ML estimates for possibly hypothetical materials (not calculations).

Task: estimate the ML-r2SCAN+rVV10 result for P-6m2 GaSe(0001) grown on P4/mbm Nb<sub>3</sub>Si<sub>2</sub>(111) (remark: this method failed a lab check).
Answer: work of separation 0.99 J/m²

Task: estimate the ML-r2SCAN result for RhSn2 on Ge(110).
Answer: interface energy 0.73 J/m²

Task: estimate the ML-r2SCAN+rVV10 result for Pnma BiCuS<sub>2</sub>(100) grown on R-3m KLaO<sub>2</sub>(10-14) (remark: this method failed a lab check).
Answer: work of separation 0.74 J/m²

Task: estimate the ML-HSE06 with spin-orbit coupling where it matters, over all directions result for Sc<sub>4</sub>Si<sub>3</sub>O<sub>12</sub> (P-1) (carriers: electrons).
Answer: mean electron effective mass 6.4 electron masses

Task: estimate the ML-r2SCAN+rVV10 with HSE06 band edges result for the point defect V<sub>S</sub> in Cu<sub>2</sub>MoS<sub>4</sub> (I-42m) (optimal growth conditions for forming the defect) (remark: further charges may be stable).
Answer: formation energy with Fermi level in mid gap 2.82 eV

Q: What does ML-r2SCAN give for Y<sub>3</sub>Al<sub>11</sub>Ni<sub>4</sub>Pd<sub>3</sub> (F-43m)?
A: The shear modulus is 79 GPa.

Q: What does ML-r2SCAN+rVV10 give for CrSiTe<sub>3</sub> (R-3)?
A: The estimated band gap is 0.64 eV.

Q: What does ML-r2SCAN give for Sr<sub>2</sub>H<sub>2</sub>Se (P-3m1)?
A: The mean electron effective mass is 0.52 electron masses.

Q: What does ML-r2SCAN give for SnTe<sub>3</sub> (P2<sub>1</sub>)?
A: The plasma frequency is 2.78 eV.

Task: estimate the ML-HSE06 result for GdIn<sub>11</sub>(BO<sub>4</sub>)(PO<sub>4</sub>)<sub>3</sub> (Cm).
Answer: estimated band gap 1.63 eV

Task: estimate the ML-r2SCAN result for Y<sub>2</sub>PaSn<sub>2</sub>Pt<sub>8</sub> (C2/m).
Answer: plasma frequency 2.93 eV

Task: estimate the ML-r2SCAN+rVV10 result for amorphous Ti-Al-Hf-O (cation ratio Ti:Al:Hf = 56:30:14) (remark: a learned potential made the glass).
Answer: formation energy -3.34 eV/atom

Task: estimate the ML-r2SCAN result for the (103) surface of V4Al11 (P-1).
Answer: work function 4.26 eV

Q: What does ML-r2SCAN give for the SrMgZnSb<sub>2</sub>(01-13) surface (P3m1)?
A: The surface energy is 0.50 J/m².

Task: estimate the ML-r2SCAN with HSE06 band edges result for CaPb<sub>3</sub>/AlAs(001) (remark: this method failed a lab check).
Answer: electron barrier 0.69 eV

Q: What does ML-r2SCAN give for amorphous SiO<sub>2</sub>/HfO<sub>2</sub> with a mixed-oxide dipole layer (75% Ge, 25% Tb) (remark: a learned potential made the glass; this method failed a lab check; the HfO2 is largely crystalline)?
A: The threshold shift is -0.134 V.

Q: What does ML-r2SCAN+rVV10 give for C<sub>9</sub>H<sub>15</sub>NO<sub>8</sub> (P2<sub>1</sub>)?
A: The estimated band gap is 4.53 eV.

Task: estimate the ML-r2SCAN result for the TmZnAsO(1 0 1) surface (P4/nmm).
Answer: surface energy 0.92 J/m²

Q: What does ML-r2SCAN+rVV10 give for Ba<sub>2</sub>SF<sub>2</sub> (I4/mmm) (at T = 300 K)?
A: The isotopically pure lattice thermal conductivity is 4.3 W/(m K).

Task: estimate the ML model of the study of a defect (r2SCAN+rVV10, against HSE06's band edges) result for the point defect Li<sub>Ag</sub> in Ag<sub>2</sub>HgGeTe<sub>2</sub>Se<sub>2</sub> (C2) (remark: further charges may be stable).
Answer: defect's formation energy in mid-gap, under the growth that favours it 0.16 eV

Task: estimate the ML-HSE06 result for the point defect Br<sub>S</sub> in LiCuTiS<sub>3</sub> (Pnma) (remark: further charges may be stable).
Answer: transition level above valence band (+1/0) 0.74 eV

Task: estimate the ML-r2SCAN with HSE06's shift result for amorphous Si57La41B2 oxide (remark: a learned potential made the glass; this method failed a lab check).
Answer: estimated Tauc gap 6.42 eV

Q: What does ML-r2SCAN give for the FeNbO<sub>4</sub>(1 1 -1) surface (C2/m) (from the bulk band edges)?
A: The ionization potential is 7.01 eV.

Q: What does ML-r2SCAN give for PdZr deposited on HfO<sub>2</sub> (remark: a learned potential made the glass)?
A: The unrelaxed work of separation is 3.15 J/m².

Q: What does ML-HSE06 give for the MnGa<sub>2</sub>TeS<sub>3</sub>(1 0 0) surface (P1) (from the bulk band edges)?
A: The ionization potential is 7.05 eV.

Q: What does ML-r2SCAN+rVV10 give for Cmc21 Ag5SbS4(010) on R-3m KLuS2(0001) (remark: this method failed a lab check)?
A: The work of separation is 0.34 J/m².

Task: estimate the ML-r2SCAN with HSE06 band edges result for F on S's site in In6S7 (P21/m) (in the growth that favours it most) (remark: further charges may be stable).
Answer: formation energy with Fermi level in mid gap 0.58 eV

Q: What does ML-r2SCAN give for a dilute Fe solute in Ba (P63/mmc)?
A: The heat of solution from its element is 1.52 eV.

Q: What does ML-r2SCAN+rVV10 give for amorphous Zn-Si-Nb-O (cation ratio Zn:Si:Nb = 71:23:6) (remark: a learned potential made the glass)?
A: The density is 4.66 g/cm³.

Task: estimate the ML-r2SCAN result for crystalline TiZrC<sub>2</sub> deposited on HfSiO<sub>4</sub>, with 4.5 interfacial O atoms per nm² (remark: a learned potential made the glass).
Answer: unrelaxed work of separation 2.28 J/m²

Task: estimate the ML-r2SCAN+rVV10 result for Fm-3m La(110) grown on I-42d AgAlTe<sub>2</sub>(103) (remark: this method failed a lab check).
Answer: work of separation 2.07 J/m²

Q: What does ML-PBEsol give for the Sc<sub>3</sub>Ga<sub>2</sub>Fe<sub>2</sub>TcPd<sub>2</sub>(1 0 0) surface (Cmmm)?
A: The surface energy is 1.75 J/m².